It is known that EuCu<sub>1.75</sub>Ni<sub>1.92</sub>Co<sub>0.08</sub> has an ML-estimated highest phonon frequency of 306 cm⁻¹.
If I recall correctly, LaGa has an ML-estimated formation energy of -0.64 eV/at..
LaSbS<sub>2</sub>Te datasheet
ML-estimated band gap (typ.): 1.0 electronvolts
Cu<sub>1.84</sub>Rb<sub>0.16</sub>O; ML-estimated thermal conductivity; 1.55 W/(m K)